Estimates, from a fitted model

# ML-estimated formation enthalpy [eV per atom]; ML-estimated volume per atom [Å^3]
Na2Er2PCl11: -1.96, 27
In2Mg: -0.13, 24
PdRe6O13 (R-3): -1.52, 11.0
NaHgI3: -0.75, 39
O2Ga3: -1.42, 14.4
yttrium disulfide: -2.00, 20
Ti2SiAs4: -0.60, 18.0
CsLaSe2: -2.03, 36
GaZn2Br3Cl4: -1.30, 29
Na2Gd: 0.08, 38
DyF6KLi2: -3.66, 12.4
LiGaH4 (Pnma): -0.14, 11.9
Mg5Sr: -0.04, 28
NaPb2: -0.19, 29
CdAgClO: -0.94, 18.3
VSi0.0174C0.8526: -0.60, 9.7